Estimates, from a fitted model

For each compound: ML-estimated electron affinity EA [electron volts]; ML-estimated rigidity modulus [GPa]; ML-estimated formation enthalpy [eV/atom]; ML-estimated characteristic Debye temperature [K]
Be2NiI2Cl4 4.31 9.0 -1.15 174
K2CdO4S4N4 1.95 12.0 -0.70 247
Zr3S11 4.34 23.7 -1.40 286
Ba3MnTe5 3.40 16.9 -1.48 163
AgPS2 (Pnma) 3.78 13.4 -0.25 207
Y2VAg3S7 4.30 24.4 -1.18 246
SrMg6Sn2As6 3.09 34.3 -0.70 309
Rb4B2S5 1.37 7.6 -1.13 177
K3Sc4Ga3Ge3C3 2.16 44.1 -0.48 367
BaLaGaS4 3.27 23.4 -1.96 248
O10PbGe4Cl4N4 3.90 10.0 -0.83 206
K2Pd0.95Pt0.05C4S4N4 3.01 7.5 -0.17 198
RbAl2InTe3S2 3.18 12.2 -0.93 172
PtBr4 5.21 8.5 -0.36 126
Ho6MgS10 3.66 36.2 -2.26 292
Na3Fe2F9 3.94 24.8 -2.78 393
La4SbF17 2.70 27.7 -3.89 311
Rb0.04Li0.96F -1.98 42.8 -3.20 639
Sr0.2Ca0.8O 0.51 73 -3.24 568
Br3Rh 5.13 13.4 -0.59 164
Zn2O 4.02 25.4 -0.97 291
Zn0.2Sn1.8N2 4.29 65 0.01 387
CH5.5Na0.5NSnBr3 3.48 6.0 -0.51 173
CSe2 3.22 2.85 0.55 107